RhSn$_2$ deposited on AlN (10-10) by ML-r2SCAN with HSE06 band edges (remark: this method failed a lab check) → electron barrier 2.93 eV
Sr5Si3 on AlN(000-1) by ML-r2SCAN with HSE06 band edges (remark: this method failed a lab check) → electron barrier 3.19 eV